Within an ML model of a learned potential, non-crystalline SiO2-Ta2O5-Al2O3-Y2O3 (25.5 mol% Ta2O5, 15.3 mol% Al2O3 and 5.1 mol% Y2O3, balance SiO2) is found to have a ρ_mass of 4.35 g/cm^3.

Within an ML model of a learned potential, amorphous As60Ta40 oxynitride with 20% N is found to have a ρ_mass of 5.36 g/cm^3.

Within an ML model of a learned potential, amorphous Ga6Si7Se68Te19 is found to have a ρ_mass of 4.36 g/cm^3.

Within an ML model of a learned potential, amorphous Sb39S61 is found to have a ρ_mass of 4.00 g/cm^3.

Within an ML model of a learned potential, amorphous As62Hf31Ta7 oxynitride with 21% N is found to have a ρ_mass of 5.09 g/cm^3.

Within an ML model of a learned potential, non-crystalline Y2O3-SiO2-Sc2O3 (34.2 mol% Y2O3 and 2.7 mol% Sc2O3, balance SiO2) is found to have a ρ_mass of 3.93 g/cm^3.

non-crystalline La2O3-SiO2-TiO2 (39.9 mol% La2O3 and 5.6 mol% TiO2, balance SiO2) was studied in an ML model of a learned potential, where its ρ_mass equals 4.90 g/cm^3.

Within an ML model of a learned potential, amorphous Al51Si28Y21 oxide is found to have a ρ_mass of 3.25 g/cm^3.